{"formula": "ScRe₂ in contact with GaN(0001)", "xc": "ML-DFT-r2SCAN", "interfacial energy γ [J/m²]": -0.70}
{"formula": "orthorhombic Si₂N₂O(110) on a cubic BAs(110) substrate", "xc": "ML-r²SCAN+rVV10 with HSE06 band edges", "barrier height for holes going from Si₂N₂O to BAs [eV]": -2.49}